Machine-learning estimates, not calculations

Within ML-predicted HSE, a nitrogen substitutional on phosphorus neighboring a barium substitutional on gallium in zinc blende gallium monophosphide in F-43m, cubic (remark: shallow levels aren't counted) is found to have a (0/+) defect level above the top of the valence band of 0.23 eV.